Estimated by a model fitted to DFT

ML-HSE06 predicts that Zn_i carrying total charge +1 in silicon has a migration enthalpy of 0.46 eV.
ML-estimated HSE06 gives interstitially diffusing Te with charge 0 in LiTaO3 (R3c) (rhombohedral) an activation energy for migration of 0.9 eV.
estimated HSE06 gives interstitially diffusing Fe, q = +1 in In2O3 (bixbyite) a kinetic barrier to long-range diffusion of 0.57 eV.
surrogate DFT-r2SCAN predicts that vanadium diffusing interstitially in hexagonal silicon carbide (SiC) (P6_3mc, no. 186) (4H, 2+ charge state) has a migration barrier of 3.14 eV.
surrogate r2SCAN predicts that vanadium migration by the interstitial mechanism in ZnO (P63mc) (wurtzite, charge +1) has a migration barrier of 1.13 eV.
ML-r2SCAN predicts that diffusing Te interstitials carrying total charge +2 in ZrSiO4 (I41/amd) (zircon-type) has a rate-limiting migration barrier of 0.75 eV.
estimated HSE06 predicts that interstitially diffusing Be in charge state +2 in zinc-blende ZnSe has a migration barrier of 0.67 eV.
ML-r2SCAN gives Lu migration by the vacancy mechanism in TiC (Fm-3m) (rock-salt, on Ti's site, paired with a vacancy of Ti) an activation energy for migration of 5.43 eV.
ML-r2SCAN gives Ti migration by the interstitial mechanism in CdTe (F-43m) (zinc-blende, charge +4) a rate-limiting migration barrier of 1.34 eV.
ML-r2SCAN predicts that Zn hopping via vacancies in NiSi2 (Fm-3m) (fluorite-type, on Si's site, paired with a vacancy of Si) has an activation energy for migration of 1.8 eV.
ML-estimated r2SCAN gives Ta_Sc–V_Sc pair in charge state -1 in Sc2O3 (Ia-3) (bixbyite) a migration energy of 3.42 eV.
ML-estimated r2SCAN gives Cu(i), q = +2 in orthorhombic YF3 a migration barrier of 1.54 eV.
ML-predicted r2SCAN predicts that the interstitial Mn atom [+1] in Hf0.5Zr0.5O2 in hafnia's polar orthorhombic form, with Hf and Zr in alternate (001) planes has a migration barrier of 2.07 eV.
ML-predicted r2SCAN predicts that Lu atom at an interstitial site [+3] in InP (zinc-blende) has a migration barrier of 1.67 eV.
ML-HSE06 predicts that Sb_int with charge 0 in BAs (zinc-blende) has a migration energy of 1.6 eV.
surrogate HSE06 gives interstitial Mn atoms with charge +2 in orthorhombic Si2N2O a migration barrier of 0.45 eV.
ML-estimated HSE06 gives In migration by the interstitial mechanism in SnO2 (P42/mnm) (rutile, charge +1) a diffusion barrier of 0.76 eV.
ML-predicted r2SCAN predicts that the La_C–V_C complex in TaC (rock-salt) has a migration energy of 4.26 eV.
ML-predicted HSE06 predicts that the interstitial Pt atom carrying total charge +4 in crystalline InGaZnO4, with Ga and Zn ordered in rows has a hopping barrier for long-range diffusion of 2.27 eV.
ML-predicted r2SCAN gives Hf in interstitial configuration in the +2 charge state in Y3Al5O12 (garnet) a hopping barrier for long-range diffusion of 1.37 eV.
surrogate r2SCAN predicts that ruthenium migration by the interstitial mechanism in BeO (P63mc) (wurtzite, charge 0) has a kinetic barrier to long-range diffusion of 1.06 eV.
surrogate r2SCAN predicts that Ta on interstitial sites in charge state 0 in β-Si3N4 has a long-range migration barrier of 1.12 eV.
estimated r2SCAN predicts that Se_i carrying total charge 0 in GeO2 (P3121) (α-quartz) has a migration barrier of 0.98 eV.
ML-r2SCAN gives W migration by the interstitial mechanism in YOF (R-3m) (rhombohedral, charge +2) a migration energy of 1.88 eV.